Estimated by a model fitted to DFT

rutile GeO2, Ti in place of one Ge atom beside a C_O substitution by ML-HSE06 → energy lowering upon pairing, C_O(0) + Ti_Ge(0) → C_O–Ti_Ge(0) -0.24 eV
rutile SnO2, interstitially diffusing W in the +2 charge state by surrogate HSE06 → diffusion barrier 1.53 eV
α-Al2O3, Sn on Al's site next to interstitial Cl by estimated HSE06 → binding energy of the complex formed via Sn_Al(+1) + Cl_i(-1) → Sn_Al–Cl_i(0) 1.01 eV
w-AlN, nearest-neighbour pair of Hf on the Al sublattice and one La atom in place of a host Al atom by ML-HSE06 (remark: shallow levels aren't counted) → +1/0 level, VBM-referenced 4.68 eV
4H-SiC (P63mc), Pd_C-Te_C complex by estimated HSE06 (remark: shallow levels aren't counted) → thermodynamic charge transition level (+1/0) from the valence band 1.96 eV
fluorite CaF2, Hf on Ca's site next to Na on Ca's site by ML-estimated HSE06 → complex binding energy for total charge 0 0.54 eV
zinc-blende GaP, F replacing a P atom next to Li at a Ga site by ML-estimated HSE06 → binding energy (attraction positive) for F_P(+1) + Li_Ga(-2) → F_P–Li_Ga(-1) 1.93 eV
diamond-cubic Ge (No. 227), substitutional phosphorus dopant adjacent to a vanadium interstitial defect by ML-hybrid DFT (HSE06) → pairing energy (P_Ge^+ + vanadium_i^0 -> (P_Ge-vanadium_i)^+, energy released on pairing) 0.25 eV
zinc-blende InP (F-43m), Sb on In's site next to interstitial Be by estimated HSE06 (remark: shallow levels aren't counted) → +2/+1 level, VBM-referenced 0.96 eV
LaAlO3 (R-3c), interstitial Fe diffusion, rhombohedral, charge +1 by ML-estimated r2SCAN → migration barrier 1.76 eV
SiGe (F-43m), Al migration by the interstitial mechanism, ordered zinc-blende, charge +3 by ML-estimated r2SCAN → activation energy for migration 1.08 eV
ferroelectric orthorhombic HfO2, Sc on the Hf sublattice and the K_Hf substitutional defect on neighbouring sites by ML-HSE06 → binding energy (positive if they attract) (K_Hf(-3) + Sc_Hf(-1) → K_Hf–Sc_Hf(-4)) -0.34 eV
bixbyite In2O3 (Ia-3), As on O's site next to interstitial Na by surrogate HSE06 → binding energy (Fermi level at mid-gap) -0.62 eV
hexagonal La2O3, Ca_La-F_O complex by ML-predicted HSE06 → binding energy (positive if they attract) (between neutral defects) 4.69 eV
cuprite Cu2O, 1NN complex of S substituting for O with Sb on the Cu sublattice by ML-estimated HSE06 (remark: shallow levels aren't counted) → +2/+1 level relative to the VBM 0.97 eV
GaN (P63mc), migration of interstitial Fe, wurtzite, charge +3 by ML-HSE06 → kinetic barrier to long-range diffusion 1.63 eV
wurtzite ZnO, Sb_Zn-H_i complex by ML-predicted HSE06 (remark: shallow levels aren't counted) → transition level above valence band (+1/0) 2.4 eV
MgO, N in interstitial configuration, q = -3, rock-salt by estimated r2SCAN → migration barrier 2 eV
InGaZnO4 (P2/m), Te migration by the interstitial mechanism, ordered crystalline, charge 0 by surrogate HSE06 → diffusion barrier 0.65 eV
ZrSiO4 (I41/amd), +4 state of Hf in interstitial configuration, zircon-type by ML-HSE06 → long-range migration barrier 1.16 eV
monoclinic ZrO2 (P21/c), In_Zr-N_O complex by estimated HSE06 → binding energy (positive if they attract) (between neutral defects) 1.95 eV
ZnS (F-43m), Ni substituting Zn and migrating via a Zn vacancy in the 0 charge state, zinc-blende by ML-estimated r2SCAN → long-range migration barrier 1.47 eV
β-Si3N4, interstitial Cr next to substitutional O on the N site by ML-predicted HSE06 → binding energy when E_F lies at the conduction band's bottom 0.9 eV
zinc-blende GaSb, complex of F on the Sb site and a N_Sb substitution by estimated HSE06 → pair binding energy (F_Sb(0) + N_Sb(0) → F_Sb–N_Sb(0)) 0.48 eV
α-quartz SiO2, nearest-neighbour pair of Fe at a site normally held by Si and one Zr atom in place of a host Si atom by ML-predicted HSE06 → defect-pair binding energy for Fe_Si(+1) + Zr_Si(0) → Fe_Si–Zr_Si(+1) 0.33 eV
β-Ga2O3, Ag_Ga-Zr_Ga complex by estimated HSE06 (remark: shallow levels aren't counted) → ε(+1/0) measured down from the conduction band edge 3.08 eV
hafnon (HfSiO4), first-neighbour pair formed by Ga occupying one Hf site and the O_i defect by estimated HSE06 → E_B (neutral) 1.53 eV
BAs (F-43m), mobile interstitial Hf carrying total charge +1, zinc-blende by ML-estimated r2SCAN → hopping barrier for long-range diffusion 2.78 eV
bixbyite Y2O3, Li at an interstitial site and interstitial H side by side by surrogate HSE06 → binding energy (positive if they attract) (H_i(-1) + Li_i(+1) → H_i–Li_i(0)) 0.47 eV
HfZrO4 (Pc), nearest-neighbor pair of a potassium atom at an interstitial site and zirconium at a hafnium site, an ordered alloy by surrogate HSE06 → energy lowering upon pairing, Zr_Hf(-1) + K_i(-1) → Zr_Hf–K_i(-2) 0.48 eV
cubic CeO2, extra F atom between lattice sites immediately neighbouring the Lu-on-Ce substitution by estimated HSE06 → binding energy (positive if they attract) (Lu_Ce(-1) + F_i(0) → Lu_Ce–F_i(-1)) 0.48 eV
anatase TiO2 (I41/amd), substitutional Na on the Ti site with the F-on-O substitution as its nearest neighbour by surrogate HSE06 → neutral complex dissociation energy 3.08 eV